Estimates for ideal, clean interfaces

ML-estimated r2SCAN+rVV10 gives NdHg(111) (Pm-3m) with a TaSb2(10-1) (C2/m) overlayer a work of separation (WoS) of 2 J/m^2. ML-estimated r2SCAN+rVV10 gives SnO2(100) (P4_2/mnm) with a RhTe(10-10) (P6_3/mmc) overlayer (remark: this method failed a lab check: work of separation) a work of separation (WoS) of 0.4 J/m^2. ML-estimated r2SCAN+rVV10 predicts that P63/mmc AlTi4N3(0001) on C2/m Zn2V2O7(021) (remark: this method failed a lab check: work of separation) has a work of separation (WoS) of 4.2 J/m^2. ML-estimated r2SCAN+rVV10 predicts that R-3m RbDyO2(0001) on Fm-3m Li2S(111) has a work of separation (WoS) of 0.2 J/m^2. ML-estimated r2SCAN+rVV10 predicts that BaNb4O6(001) (P4/mmm) with a LaSb(100) (Fm-3m) overlayer has a work of separation (WoS) of 0.9 J/m^2. ML-estimated r2SCAN+rVV10 predicts that TbHg(110) (Pm-3m) with a RuB2(100) (Pmmn) overlayer has a work of separation (WoS) of 2.9 J/m^2. ML-estimated r2SCAN+rVV10 predicts that Bi4Si3O12(100) (I-43d) with a Ti3Se4(10-10) (P6_3/m) overlayer (remark: this method failed a lab check: work of separation) has a work of separation (WoS) of 1.6 J/m^2. ML-estimated r2SCAN+rVV10 predicts that Pt(111) (Fm-3m) with an YCo5(11-21) (P6/mmm) overlayer has a work of separation (WoS) of 4.5 J/m^2. ML-estimated r2SCAN+rVV10 predicts that a K(110) coating on baryte-structured BaSO4(100) (remark: this method failed a lab check: a work of adhesion's change between two substrates) has an interfacial cleavage energy of 0.8 J/m^2. ML-estimated r2SCAN+rVV10 gives In4Se3(010) (Pnnm) with a TaN(10-10) (P-6m2) overlayer (remark: this method failed a lab check: work of separation) a work of separation (WoS) of 0.4 J/m^2. ML-estimated r2SCAN+rVV10 gives BaPdS2(010) (Cmcm) with a PaAs(100) (Fm-3m) overlayer (remark: this method failed a lab check: work of separation) a work of separation (WoS) of 1 J/m^2. ML-estimated r2SCAN+rVV10 predicts that CoO(100) (Fm-3m) with an Ag3PO4(100) (P-43n) overlayer has a work of separation (WoS) of 1.2 J/m^2. ML-estimated r2SCAN+rVV10 gives RhTe(10-11) (P6_3/mmc) with a Hf5Al3N(0001) (P6_3/mcm) overlayer a work of separation (WoS) of 3.6 J/m^2. ML-estimated r2SCAN+rVV10 predicts that P6/mmm TaB2(10-11) on Fm-3m NiO(100) (remark: this method failed a lab check: work of separation) has a work of separation (WoS) of 1.4 J/m^2. ML-estimated r2SCAN+rVV10 predicts that Sr2NI(0001) (R-3m) with a Ni2B(110) (I4/mcm) overlayer (remark: this method failed a lab check: work of separation) has a work of separation (WoS) of 0.6 J/m^2. ML-estimated r2SCAN+rVV10 predicts that Mo3Ga(100) (Pm-3n) with an Os(0001) (P6_3/mmc) overlayer has a work of separation (WoS) of 5.1 J/m^2.